# Values estimated by a neural network for possibly hypothetical materials (not first-principles results)

compound & symmetry & method & remark & result \\
\hline
BaMgN$_{4}$Si$_{2}$ & I$\bar{4}$ & ML-r2SCAN meta-GGA & - & max. shear d coefficient 7.9 pC/N \\
FeAl$_{3}$Si$_{2}$(001) deposited on barium ditelluride (101) & - & ML-r²SCAN+rVV10 with HSE06 band edges & this method failed a lab check & φ$_{Bp}$ 0.32 eV \\
ErPt3Si2 & P6/mmm & ML-r2SCAN meta-GGA & - & elastic modulus c$_{12}$ 117 GPa \\
CaP$_{2}$Si & I$\bar{4}$2d & ML-r2SCAN meta-GGA & - & max. longitudinal piezo voltage constant g 153 mV m/N \\
AgMg$_{3}$Pt$_{2}$ & P4/mmm & ML-r2SCAN meta-GGA & - & product of resistivity and mean free path 11.9 ×10⁻¹⁶ Ω m² \\
Na2LaIO6 & Fm-3m & ML-HSE06 hybrid DFT & - & predicted min. direct gap (incl. SOC) 4.58 eV \\
Br$_{3}$F$_{2}$K$_{2}$P & P$\bar{1}$ & ML-r²SCAN+rVV10 & - & density of states effective mass of holes 3.90 m₀ \\
Co$_{13}$Ge$_{2}$Y$_{3}$ & P6/mmm & ML-r2SCAN meta-GGA & - & (ρλ)_max (worst transport axis) 18.8 ×10⁻¹⁶ Ω m² \\
In$_{3}$O$_{8}$RuSr$_{11}$Zn & P4/mbm & ML-r2SCAN meta-GGA & - & energy advantage of parallel spin alignment over the best alternative arrangement -6 meV per magnetic atom \\
Be$_{2}$NaNi$_{7}$O$_{36}$ScY$_{12}$ & P$\bar{6}$ & ML-r2SCAN meta-GGA & - & energy advantage of parallel spin alignment over the best alternative arrangement -2 meV per magnetic atom \\
Fr6B2CO & Fm-3m & ML-r2SCAN meta-GGA & - & Θ$_{D}$ 115 K \\
Al26BP27 & F-43m & ML-r2SCAN meta-GGA & - & hole polaron stabilization energy 31 meV \\
C$_{24}$Li$_{34}$N$_{2}$O$_{2}$Si$_{2}$ & P$\bar{1}$ & ML-r²SCAN with spin–orbit coupling & - & spin-orbit-induced spin splitting in the valence band 0.00 meV \\
CaIr$_{2}$Y$_{2}$ & R3 & ML-r2SCAN meta-GGA & - & ⟨ε$_{2}$^inter⟩ (800–2500 nm) 33.5 \\
Ag2ScAlTe4 & I-4 & ML-HSE06 hybrid DFT & - & magnetization M 0.000 μB per atom \\
CuIn$_{31}$P$_{32}$ & P$\bar{4}$3m & ML-r²SCAN+rVV10 & - & solar energy absorption of an opaque layer 71.3 % \\